Within ML-DFT (r2SCAN), Cu3Fe5 (Cmmm, No. 65) is found to have a Young's modulus of 156 GPa.
Cu2PrO4 (I4_1/a, No. 88) was studied in ML-r2SCAN and HSE06, where its electronic polarisability equals 12.5 Å³ per formula unit.
Within ML-DFT (r2SCAN), Pd4SnGa2Sc2C (R-3m, No. 166) is found to have a colour CIELAB (L*) of 75.6.
Within ML-r2SCAN and r2SCAN+rVV10, CH4LiN3 (P2_1/c, No. 14) is found to have a birefringence of 0.139.
Within ML-DFT (r2SCAN), AlWV (P3m1, No. 156) is found to have an absorption of a small sphere in water (400 to 700 nm) of 9.7 μm²/μm³.
RhCoZn2ScZr4Mg (P2/m, No. 10) was studied in ML-DFT (r2SCAN), where its predicted band gap with spin-orbit coupling equals 0.00 eV.
Within ML-DFT (r2SCAN), Zn4Au (Fmmm) is found to have an elastic constant (C11) of 125 GPa.
Within ML-DFT (r2SCAN), Al2Pt2Co (Cmmm, No. 65) is found to have a states at the Fermi level of 0.209 per eV per atom.